Q: What does ML-r2SCAN meta-GGA give for orthorhombic As₃CaK₂Ta (Pnma) (remark: without LO-TO splitting)?
A: The highest zone-center phonon frequency is 322 cm-1.

Q: What does ML-r2SCAN meta-GGA give for tetragonal Be₂InMg₃N₅P₂ (I4̄2m) (remark: without LO-TO splitting)?
A: The highest zone-center phonon frequency is 985 cm-1.

Q: What does ML-r2SCAN+rVV10 give for MgGaAsTe (Pna21) (remark: without LO-TO splitting)?
A: The highest zone-center phonon frequency is 295 cm-1.

Q: What does ML-r2SCANh give for orthorhombic B₂C₃O₁₄STi₃ (Pmm2) (remark: without LO-TO splitting)?
A: The highest zone-center phonon frequency is 1807 cm-1.

Q: What does ML-r2SCAN meta-GGA give for hexagonal Ba₆N₅V (P6₃/mcm) (remark: without LO-TO splitting)?
A: The highest zone-center phonon frequency is 765 cm-1.

Q: What does ML-r2SCAN+U give for orthorhombic CdMg₁₄O₁₆Zn (Pmmm) (remark: without LO-TO splitting)?
A: The highest zone-center phonon frequency is 643 cm-1.

Q: What does ML-r2SCAN+rVV10 give for monoclinic AsBe₂Sb₃Sn₂ (C2) (remark: without LO-TO splitting)?
A: The highest zone-center phonon frequency is 503 cm-1.

Q: What does ML-r2SCAN meta-GGA give for Na6CeO5 (Cmcm) (remark: without LO-TO splitting)?
A: The highest zone-center phonon frequency is 550 cm-1.

Q: What does ML-r2SCAN meta-GGA give for KZnSb (P63/mmc) (remark: without LO-TO splitting)?
A: The highest zone-center phonon frequency is 208 cm-1.

Q: What does ML-r2SCAN meta-GGA give for tetragonal Al₈Bi₇FeO₂₄ (P4₃2₁2) (remark: without LO-TO splitting)?
A: The highest zone-center phonon frequency is 809 cm-1.

Task: estimate the ML-r2SCAN meta-GGA result for triclinic AgH₃₇C₂₆N₄O₉ (P1̄) (remark: without LO-TO splitting).
Answer: highest zone-center phonon frequency 3403 cm-1

Q: What does ML-r2SCAN+rVV10 give for rhombohedral Cs₇Ga₃PaSb₈ (R3) (remark: without LO-TO splitting)?
A: The highest zone-center phonon frequency is 225 cm-1.

Q: What does ML-r2SCAN meta-GGA give for Nb3SiSc (Cmcm) (remark: without LO-TO splitting)?
A: The highest zone-center phonon frequency is 359 cm-1.

Task: estimate the ML-r2SCAN meta-GGA result for triclinic LaNaO₃Pd (P1̄) (remark: without LO-TO splitting).
Answer: highest zone-center phonon frequency 624 cm-1

Q: What does ML-r2SCAN+U give for rhombohedral silver aluminum oxide (R3m) (remark: without LO-TO splitting)?
A: The highest zone-center phonon frequency is 726 cm-1.

Q: What does ML-r2SCAN meta-GGA give for Rb2NaAlF6 (Fm-3m) (remark: without LO-TO splitting)?
A: The highest zone-center phonon frequency is 579 cm-1.

Task: estimate the ML-r2SCAN+rVV10 result for hexagonal InLa₃MnSe₇ (P6₃) (remark: without LO-TO splitting).
Answer: highest zone-center phonon frequency 249 cm-1

Q: What does ML-r2SCAN+U give for ScCu3W4O9 (P-4m2) (remark: without LO-TO splitting)?
A: The highest zone-center phonon frequency is 748 cm-1.

Task: estimate the ML-r2SCAN meta-GGA result for monoclinic FGaO₄Se (C2/c) (remark: without LO-TO splitting).
Answer: highest zone-center phonon frequency 966 cm-1

Task: estimate the ML-r2SCAN+U result for orthorhombic CrO₄VZn (Imma) (remark: without LO-TO splitting).
Answer: highest zone-center phonon frequency 674 cm-1

Q: What does ML-r2SCAN meta-GGA give for monoclinic AsBa₁₆N₈O₂₄P₇ (Cm) (remark: without LO-TO splitting)?
A: The highest zone-center phonon frequency is 1180 cm-1.

Q: What does ML-r2SCAN meta-GGA give for monoclinic Ga₄Li₄SSe₃Te₄ (Cc) (remark: without LO-TO splitting)?
A: The highest zone-center phonon frequency is 399 cm-1.

Q: What does ML-r2SCAN meta-GGA give for orthorhombic CaO₁₁Ti₅ (Pnma) (remark: without LO-TO splitting)?
A: The highest zone-center phonon frequency is 899 cm-1.

Task: estimate the ML-r2SCAN meta-GGA result for monoclinic B₃O₉RbZn₄ (P2/c) (remark: without LO-TO splitting).
Answer: highest zone-center phonon frequency 1405 cm-1